ML-r2SCAN with HSE06 band edges predicts that VIr3 on top of 3C-SiC(001) (remark: this method failed a lab check) has a hole Schottky barrier of 1.4 eV.
ML-r2SCAN with HSE06 band edges gives Nb3Pt on AlGaN2(10-10) (remark: this method failed a lab check) a hole Schottky barrier of 2.5 eV.
ML-r2SCAN with HSE06 band edges gives lutetium diboride on top of β-Ga2O3(100) (remark: this method failed a lab check) a hole Schottky barrier of 4.2 eV.
ML-r2SCAN with HSE06 band edges gives Be5Au on top of zinc telluride (110) (remark: this method failed a lab check) a hole Schottky barrier of 1.0 eV.
ML-r2SCAN with HSE06 band edges predicts that Ca2N on Ge(001) (remark: this method failed a lab check) has a hole Schottky barrier of 0.2 eV.
ML-r2SCAN with HSE06 band edges predicts that AuGa2 on H-terminated diamond(111) (remark: this method failed a lab check) has a hole Schottky barrier of 0.5 eV.
ML-r2SCAN with HSE06 band edges gives tungsten diboride on top of silicon(110), with Al segregated at the interface (remark: this method failed a lab check) a hole Schottky barrier of 0.6 eV.
ML-r2SCAN with HSE06 band edges gives tantalum monoboride on top of germanium(110) (remark: this method failed a lab check) a hole Schottky barrier of 0.1 eV.
ML-r2SCAN with HSE06 band edges predicts that YRh5 on Si(110), with segregated Zn (remark: this method failed a lab check) has a hole Schottky barrier of 0.5 eV.
ML-r2SCAN with HSE06 band edges gives palladium monogermanide on top of c-BN(110) (remark: this method failed a lab check) a hole Schottky barrier of 3.2 eV.
ML-r2SCAN with HSE06 band edges gives trichromium silicide on top of 6H-SiC(000-1) (remark: this method failed a lab check) a hole Schottky barrier of 1.8 eV.
ML-r2SCAN with HSE06 band edges predicts that trinickel silicide on top of AlGaSb2(110) (remark: this method failed a lab check) has a hole Schottky barrier of 0.5 eV.